Task: estimate the ML-HSE result for In on Si's site in Ag2CdSiS4 in Pc (remark: further charges may be stable).
Answer: acceptor ionization energy (0/−1) 0.3 eV

Task: estimate the ML-HSE result for N on Se's site in SiAsSe in Pnna (remark: further charges may be stable).
Answer: acceptor ionization energy (0/−1) 0.7 eV